Machine-learning estimates, not calculations

Q: What does estimated HSE06 give for a Sn_Al substitution beside Hf in place of one Al atom in α-Al2O3 (remark: shallow levels aren't counted)?
A: The -1/-2 ionization level above the VBM is 7.46 eV.

Task: estimate the ML-predicted HSE06 result for the nearest-neighbour pair of As substituting for Te and the Sn-on-Cd substitution in zinc-blende CdTe (remark: shallow levels aren't counted).
Answer: CBM-referenced depth of ε(+1/-1) 0.28 eV

Task: estimate the ML-predicted HSE06 result for Mg on Ga's site next to a vacancy of N in wurtzite GaN (remark: shallow levels aren't counted).
Answer: energy of the +2/0 transition above the valence band top 0.77 eV

Task: estimate the ML-predicted HSE06 result for a complex of substitutional P on the La sublattice and P substituting for O in rhombohedral perovskite LaAlO3 (remark: shallow levels aren't counted).
Answer: charge transition level (+1/-1) below the conduction band minimum 1.91 eV

Task: estimate the surrogate HSE06 result for a Te_P substitution next to an extra, interstitial Li atom in zinc-blende GaP.
Answer: binding energy of the complex formed via Te_P(+1) + Li_i(+1) → Te_P–Li_i(+2) -0.34 eV

Task: estimate the ML-predicted HSE06 result for a nearest-neighbor pair of an extra, interstitial H atom and substitutional Pd on the C sublattice in 4H-SiC (remark: shallow levels aren't counted).
Answer: ε(+1/0) above the valence band maximum 1.4 eV

Task: estimate the estimated HSE06 result for a Be_Ge substitution paired with interstitial K in rutile GeO2.
Answer: binding energy of the neutral pair 4.07 eV

Q: What does ML-estimated HSE06 give for a complex of Si occupying one C site and the Ni interstitial at nearest-neighbour separation in diamond?
A: The energy released by the reaction Si_C(0) + Ni_i(0) → Si_C–Ni_i(0) is 0.25 eV.

Task: estimate the ML-estimated HSE06 result for the Sc_W-Ta_W complex in 2H-WSe2 (space group P63/mmc).
Answer: binding energy (attraction positive) for Sc_W(+1) + Ta_W(-1) + h⁺ → Sc_W–Ta_W(+1) 0.61 eV

Task: estimate the estimated HSE06 result for the first-neighbour pair formed by Cu substituting for Ti and substitutional F on the O site in antiferrodistortive SrTiO3 (remark: shallow levels aren't counted).
Answer: -1/-2 thermodynamic level below the CBM 1.57 eV

Q: What does ML-estimated HSE06 give for Nb occupying one Zr site in the first coordination shell of Cl on the O sublattice in monoclinic ZrO2?
A: The binding energy of the pair in charge state +1 is 0.29 eV.

Task: estimate the ML-DFT-HSE06 result for a complex of a vanadium interstitial and a fluorine interstitial in h-BN.
Answer: E_bind (positive means attraction) for F_i[-] + vanadium_i[0] ⇌ (F_i-vanadium_i)[-] 0.93 eV

Q: What does estimated HSE06 give for Ge on Si's site next to interstitial Li in beta-Si3N4?
A: The charge-conserving binding energy for Ge_Si(0) + Li_i(-1) → Ge_Si–Li_i(-1) is 1.98 eV.

Q: What does ML-estimated HSE06 give for N on the O sublattice and the Sr-on-Ti substitution side by side in anatase TiO2 (space group I41/amd)?
A: The pair binding energy at total charge +5 is 1.94 eV.

Task: estimate the ML-r2SCAN result for Si-site Ag with an adjacent Si vacancy [-2] in Si (space group Fd-3m) (diamond-cubic).
Answer: rate-limiting migration barrier 1.59 eV

Q: What does ML-predicted HSE06 give for a Li interstitial beside Ta replacing an Al atom in wurtzite AlN?
A: The binding energy (positive if they attract) (Ta_Al(+1) + Li_i(+1) → Ta_Al–Li_i(+2)) is -0.28 eV.